ML-r2SCAN meta-GGA gives GaIn2As3 [#9] a widest phonon gap of 7 cm-1. ML-r2SCAN meta-GGA gives ZrFeP [#62] a widest phonon gap of 43 cm-1. ML-r2SCAN meta-GGA gives HoSe [#225] a widest phonon gap of 59 cm-1. ML-r²SCAN+rVV10 predicts that Sr5SeO4 [#2] has a widest phonon gap of 2 cm-1. ML-r²SCAN+U predicts that MgCrLaO4 [#62] has a widest phonon gap of 23 cm-1. ML-r2SCAN meta-GGA gives Rb2GeMo2Pb2O11 [#15] a widest phonon gap of 205 cm-1. ML-r2SCAN meta-GGA predicts that YTaSi2O8 [I-4m2] has a widest phonon gap of 181 cm-1. ML-r²SCAN+U predicts that SrLa2Cr2O7 [#139] has a widest phonon gap of 14 cm-1. ML-r2SCAN meta-GGA gives Hf2ZnSn4As2P3 [#8] a widest phonon gap of 26 cm-1. ML-r²SCAN+rVV10 gives GaAlSb2 [#115] a widest phonon gap of 94 cm-1. ML-r2SCAN meta-GGA predicts that Zr9O2 [#141] has a widest phonon gap of 134 cm-1. ML-r2SCAN meta-GGA predicts that CoNiF6 [R-3] has a widest phonon gap of 42 cm-1. ML-r2SCAN meta-GGA gives Ca2GeF6 [#2] a widest phonon gap of 2 cm-1. ML-r²SCAN+rVV10 predicts that BaMgBiF [#129] has a widest phonon gap of 18 cm-1. ML-r2SCAN meta-GGA predicts that ScGa3O6 [#2] has a widest phonon gap of 2 cm-1. ML-r2SCAN meta-GGA gives LaAl3(BO3)4 [#155] a widest phonon gap of 183 cm-1.